Learned estimates of DFT results for materials that may not exist (not first-principles results):

With ML-r2SCAN, we obtain for Fe7NiMg16 in Fm-3m, no. 225 a mean linear thermal expansion at 300 K of 16.1 ppm/K.